Surrogate-model predictions

Compound & Symmetry & Case & Theory & Remark & Result \\
\hline
diamond cubic Si & Fd-3m & complex formed by Ni at an interstitial site and a substitutional Pd dopant & estimated DFT-HSE06 & shallow levels aren't counted & transition level above valence band (+1/0) 0.27 eV \\
monoclinic HfO2 & P21/c & Si on Hf's site next to interstitial Li & surrogate DFT-HSE06 & shallow levels aren't counted & transition level above valence band (+1/0) 4.52 eV \\
β-Si3N4 & P63/m & complex formed by a Si-on-N antisite defect and a Se dopant on a N site & ML-predicted DFT-HSE06 & shallow levels aren't counted & transition level above valence band (0/-2) 4.93 eV \\
theta-Al2O3 & - & complex formed by a P dopant on an O site and a Cd dopant on an Al site & ML-DFT-HSE06 & shallow levels aren't counted & transition level above valence band (0/-1) 3.13 eV \\